Crystal; Space group; Case; Method; Remark; Result
PdRhIrS4; Imma; -; ML-DFT (r2SCAN); -; enthalpy of formation -0.50 eV per atom
largely disordered Mg deposited on amorphous Al2O3, with 7 O/nm² at the interface; -; -; ML-DFT (r2SCAN); "a learned potential made the glass; this method failed a lab check"; effective work function 3.08 eV
Mn5FeW6N12; Cm; -; ML-hybrid DFT (HSE06); -; estimated band gap 0.33 eV
Li3TiSn2B5O14; Amm2; -; ML-DFT (r2SCAN); -; average linear thermal expansion coefficient at 300 K 7.2 ×10⁻⁶ K⁻¹
Cu2CdSiSeS3; Cm; F on S's site; ML-hybrid DFT (HSE06); further charges may be stable; transition level ε(+/0) measured from the VBM 1.93 eV
In0.25Ga0.75As0.1875Sb0.8125–Al0.5625Ga0.4375As0.0625Sb0.9375 heterointerface on a (001) GaSb substrate; -; -; ML-HSE06 + spin-orbit coupling; this method failed a lab check; valence-band offset (first layer minus the second layer) 0.23 eV
Sc2CuPd; P321; -; ML-r2SCAN+rVV10; -; shear modulus μ 30.0 GPa
(1-10)-oriented Mg2InCu4Rh surface; P1; -; ML-DFT (r2SCAN); -; work function φ 4.08 eV
Ba2Sn7PoPd2; Pm; -; ML-DFT (r2SCAN); -; enthalpy of formation -0.52 eV per atom
(011)-oriented SrTi4O9 surface; Pmmn; from the bulk band edges; ML-hybrid DFT (HSE06); -; E_vac − E_VBM 7.61 eV
TaTl4VIn2S10; P21/m; -; ML-DFT (r2SCAN); -; enthalpy of formation -0.77 eV per atom
CsCo5S8; C2/m; neutral Cs vacancy defect (v_Cs), Cs-rich growth conditions; ML-DFT (r2SCAN); -; E_form 2.68 eV
amorphous Te71Sb17Ge12 oxide; -; -; ML-r2SCAN+rVV10; a learned potential made the glass; tensile modulus 51.4 GPa
Bi25GaO39; P1; Sc-for-Bi substitution (Sc_Bi), under the most favorable growth conditions for the defect; ML-r2SCAN with HSE06 band edges; further charges may be stable; formation energy with the Fermi level at midgap 0.72 eV
a-SiO2/a-HfO2 heterostructure with a ternary oxide interlayer of 75 cation% Be and 25 cation% P; -; -; ML-DFT (r2SCAN); "a learned potential made the glass; this method failed a lab check; the HfO2 is largely crystalline"; gate threshold voltage shift 0.016 V
SrZrO3/NaSbO3 on SrTiO3(001); -; -; an ML model of a dielectric-dependent hybrid + spin-orbit coupling; this method failed a lab check; valence-band offset (first layer minus the second layer) 0.41 eV